At the ML-r2SCAN+rVV10 level, monolayer arsenene on Cu(111) shows an unrelaxed W_sep of 1.22 J m-2.

At the ML-r2SCAN+rVV10 level, VSe2/α-In2Se3 monolayer (tetrahedral In down) shows an unrelaxed W_sep of 0.24 J m-2.

According to ML-r2SCAN+rVV10, ZrC(100)/ZrSe2 monolayer has an unrelaxed W_sep of 0.80 J m-2.

At the ML-r2SCAN+rVV10 level, TiS2/phosphorene monolayer shows an unrelaxed W_sep of 0.31 J m-2.

According to ML-r2SCAN+rVV10, NiTe2/MoSi2N4 monolayer has an unrelaxed W_sep of 0.29 J m-2.

At the ML-r2SCAN+rVV10 level, Au(110)/MoTe2 monolayer shows an unrelaxed W_sep of 0.91 J m-2.

At the ML-r2SCAN+rVV10 level, VN(100)/ZrNCl monolayer shows an unrelaxed W_sep of 0.54 J m-2.

According to ML-r2SCAN+rVV10, Cu(100)/Bi2Se3 monolayer has an unrelaxed W_sep of 1.52 J m-2.

At the ML-r2SCAN+rVV10 level, monolayer BiOCl on Hf(0001) shows an unrelaxed W_sep of 3.92 J m-2.

At the ML-r2SCAN+rVV10 level, monolayer MoSSe (S side down) on RuAl(110) shows an unrelaxed W_sep of 1.64 J m-2.

According to ML-r2SCAN+rVV10, Mo(110)/SnS monolayer has an unrelaxed W_sep of 3.93 J m-2.

At the ML-r2SCAN+rVV10 level, RuO2(110)/WSe2 monolayer shows an unrelaxed W_sep of 0.42 J m-2.

At the ML-r2SCAN+rVV10 level, Td-MoTe2/SnS monolayer shows an unrelaxed W_sep of 0.33 J m-2.

At the ML-r2SCAN+rVV10 level, Td-MoTe2/MoSe2 monolayer shows an unrelaxed W_sep of 0.27 J m-2.

At the ML-r2SCAN+rVV10 level, Cd(10-10)/MoSSe monolayer (Se side down) shows an unrelaxed W_sep of 0.43 J m-2.

At the ML-r2SCAN+rVV10 level, NiTe2/BiOBr monolayer shows an unrelaxed W_sep of 0.24 J m-2.

According to ML-r2SCAN+rVV10, monolayer PtTe2 on Pt(111) has an unrelaxed W_sep of 1.79 J m-2.

According to ML-r2SCAN+rVV10, Os(0001)/GaSe monolayer has an unrelaxed W_sep of 0.99 J m-2.

At the ML-r2SCAN+rVV10 level, monolayer ZrSe2 on Cu(100) shows an unrelaxed W_sep of 1.08 J m-2.

At the ML-r2SCAN+rVV10 level, Fe(110)/α-In2Se3 monolayer (octahedral In down) shows an unrelaxed W_sep of 3.93 J m-2.

At the ML-r2SCAN+rVV10 level, Cd(10-10)/ZrS3 monolayer shows an unrelaxed W_sep of 0.40 J m-2.

According to ML-r2SCAN+rVV10, Pd(100)/MoS2 monolayer has an unrelaxed W_sep of 1.66 J m-2.

At the ML-r2SCAN+rVV10 level, Y(0001)/BiOBr monolayer shows an unrelaxed W_sep of 1.71 J m-2.